Machine-learning estimates, not calculations

At the ML-predicted HSE06 level, a sulfur–carbon defect pair (S_O–Cᵢ) in monoclinic HfO₂ (remark: shallow levels aren't counted) shows an ε(+6/+8) − Ev of 0.77 eV.
According to ML-predicted HSE06, a chlorine–scandium defect pair (Cl_N–Sc_Al) in 2H-AlN (remark: shallow levels aren't counted) has an ε(0/+1) − Ev of 4.78 eV.